Estimates for ideal, clean interfaces

| compound | method | remark | ideal work of separation [J m⁻²] |
|---|---|---|---|
| germanium(100)/praseodymium oxysulfide (0001) | ML-r2SCAN+rVV10 | - | 0.79 |
| iron rhodium (110)/Mg3Nb6O11(01-12) | ML-r2SCAN+rVV10 | this method failed a lab check: work of separation | 2.63 |
| titanium aluminide (101)/NbIr3(100) | ML-r2SCAN+rVV10 | - | 5.59 |
| I4/mcm Ir3Si(110) on P63/mmc Mg(0001) | ML-r2SCAN+rVV10 | - | 4.11 |
| potassium(110)–germanium dioxide (0001) (quartz type) interface | ML-r2SCAN+rVV10 | this method failed a lab check: a work of adhesion's change between two substrates | 0.87 |
| P63/mmc Tl(10-11) on P42/mmc PtS(100) | ML-r2SCAN+rVV10 | this method failed a lab check: work of separation | 1.79 |
| Fm-3m TiC(100) on I-42m Ag2BaGeS4(001) | ML-r2SCAN+rVV10 | this method failed a lab check: work of separation | 0.75 |
| titanium disilicide (111) (Fddd)/molybdenum monocarbide (10-10) | ML-r2SCAN+rVV10 | - | 3.1 |
| silver(111)/cesium(110) | ML-r2SCAN+rVV10 | - | 0.77 |
| platinum digermanide (010)/palladium monogermanide (111) | ML-r2SCAN+rVV10 | - | 2.06 |
| aluminum(111)/PdCu3(110) | ML-r2SCAN+rVV10 | - | 3.42 |
| dysprosium dihydride (110)/monoclinic molybdenum ditelluride (001) | ML-r2SCAN+rVV10 | - | 0.98 |